MoRhAu in Pmmm was studied in ML-r²SCAN, where its ω_p equals 6.09 eV.
Na4TaNp3N8 in R-3m was studied in ML-r²SCAN, where its hole effective mass m_h* equals 4.9 mₑ.
CaSbF₅ in No. 15 was studied in ML-r²SCAN, where its hole effective mass m_h* equals 3.8 mₑ.
a film of ScNi₂Ga on Ga₂AsP (110) was studied in ML-r²SCAN, where its interface energy E_int equals 0.22 J/m².
Within ML-r²SCAN with HSE06 band edges, Li on Be's site in BeSiAsP in Cc (remark: further charges may be stable) is found to have a (-/0) defect level above the top of the valence band of 0.06 eV.
O-site N (NO) in Sr₂BiScO₆ in No. 14 was studied in ML-HSE06 (remark: further charges may be stable), where its (-/0) defect level above the top of the valence band equals 2.27 eV.
Al₇V₂Ga₂N₄ (112) in No. 123 was studied in ML-r²SCAN, where its work function φ equals 3.95 eV.
a-SiO₂/a-HfO₂ (oxide layer: 75% Lu + 25% V) was studied in ML-r²SCAN (remark: a learned potential made the glass; this method failed a lab check; the HfO2 is largely crystalline), where its ΔV_th equals -0.171 V.